These calculated values have been blurred a little, so none is exact.

The value we adopt for the approximate r2SCAN+rVV10 reversible work per unit area to separate the interface into two free surfaces of W(110) in contact with rock salt-structured CaO(001) (remark: this method failed a lab check: a work of adhesion's change between two substrates) is 0.5 J/m^2.
If you need the highest saddle-point energy for solute jumps for vacancy-assisted diffusion of substitutional F on N sites in rock-salt zirconium nitride, approximate r2SCAN gives about 0.59 eV.
The short answer is that the approximate r2SCAN (0 0 1) in-plane migration barrier for C hopping between interstitial positions in hcp titanium is about 2.6 eV.
For Im-3m Ta(110) on R-3 CaSnO3(10-14) (remark: this method failed a lab check: a barrier's change between two metals on one substrate), we find the approximate r2SCAN+rVV10 with HSE06 band edges p-type Schottky barrier to be 3.74 eV.
What does approximate r2SCAN give for the impurity transfer energy from bulk In0.5Ga0.5As to bulk In0.5Al0.5As of Se in place of As at the interface of In0.5Al0.5As on In0.5Ga0.5As(001) (1.44×10¹⁴ per cm²)? about 0.37 eV.
In approximate r2SCAN, the unrelaxed W_sep associated with a-HfO2 with an Ag3Ta metal gate (remark: a learned potential made the glass) is about 1.22 J/m^2.
Next is the Li interstitial at the interface between Si0.75Ge0.25 and the Si(110) substrate (incorporated dose: 1.19x10^14 at/cm2) (remark: the alloy is an ordered stand-in), where approximate r2SCAN puts the ΔE_seg (Si0.75Ge0.25 bulk → interface) at 0.02 eV.
For reference, the approximate r2SCAN (+4/+2) defect level above the top of the valence band for S on O's site next to a vacancy of O in β-Ga2O3 (C2/m) is 0.82 eV.
For reference, the approximate HSE06 (+2/0) defect level below the bottom of the conduction band for As on Si's site next to interstitial H in alpha-quartz SiO2 (P3221) (remark: As_Si–H_i(+2) is lower with its parts further apart) is about 6.06 eV.
The approximate PBE0 functional places the (+3/+1) defect level above the top of the valence band for the C_Si–V_N pair in β-silicon nitride (remark: C_Si–v_N can rearrange into a lower defect) at about 1.41 eV.
For the highest saddle-point energy for solute jumps of F migration by the vacancy mechanism in ZrSiO4 (I41/amd, zircon-type, on O's site, paired with a vacancy of O, charge +3) (remark: The r2SCAN search in 324 sites also met a path whose top is at only about 2.3 eV), approximate r2SCAN yields about 2.98 eV.
